Estimates, from a fitted model

# ML-estimated band gap energy [electron-volts]; ML-estimated static dielectric constant; ML-estimated highest Γ-point phonon frequency [cm⁻¹]; ML-estimated Young's modulus [gigapascals]; ML-estimated formation enthalpy per atom [eV/atom]
CuSe3O10 = 3.01 6.3 1014 43 -0.72
NH₄PdCl₃ = 2.15 5.3 2283 23 -0.64
Na2MoC3SeN2.7O0.3 = 2.56 7.0 2133 29 -0.26
PbYO₂Cl = 3.68 17.8 575 68 -2.57
Al₂GaSb₃ = 1.35 13.2 332 77 -0.25
LiMg0.5Ba0.5BN2 (I4/mmm) = 3.62 11.6 1624 90 -1.08
Cs₃P₃O₉F = 7.13 6.1 1171 36 -2.62
BiS₀.₆₂Se₀.₃₈I = 1.37 40.1 273 30 -0.38
GdTl₃As₂S₈ (C2/c) = 1.86 18.8 427 33 -0.59
AgGa0.82In0.18Te2 = 1.23 11.1 209 46 -0.31
In2P2PbO10 = 3.37 10.0 1106 120 -2.08
PbTe₀.₃₆Se₀.₆₄ = 0.23 322 45.0 64 -0.44
PCuGeSe₄ = 1.43 12.8 407 36 -0.23
In1.38Cr1.62S4 = 1.13 15.0 383 78 -0.82
SrCdC4Se4N4 = 3.67 6.8 1985 20 -0.08
TlRhSnS4 (Imma) = 1.22 18.4 362 56 -0.54
Se₂N₂O₉ = 3.93 7.8 1469 27 -0.42
K0.6Tl0.4F = 4.87 15.2 223 33 -2.40
PdSe₀.₇₅S₀.₂₅ (P4₂/m) = 0.64 18.4 331 78 -0.34
Bi₁.₆In₀.₄Se₃ = 0.58 75 187 44 -0.37
ZnHg₃(OCl₂)₂ = 2.79 9.5 670 28 -0.94
Ba2InO3Br = 3.31 17.1 559 90 -2.58
Li₀.₈Na₀.₂F = 12.05 7.7 403 100 -3.16
Cs2MgAgC5S5N5 = 3.79 6.2 2011 20 -0.25
CsZn2Sc3O7 = 4.62 14.4 712 150 -3.00
CsGdZnS₁.₈Se₁.₂ = 3.30 11.7 317 46 -1.73
Ba₄B₈.₂₅Au₂.₇₅O₂₀F = 2.84 7.9 1433 72 -2.48
LiSn₂N₃ = 2.04 12.9 716 170 -0.25
Zr₂ON₂ = 2.89 24.4 715 260 -2.43
TlP1.5V0.5HO7 = 2.76 8.8 2162 60 -1.89
Rb₂AgAsS₄ = 2.16 7.9 430 22 -0.73
Mg₅Au₃O₉F = 2.49 9.2 688 150 -1.88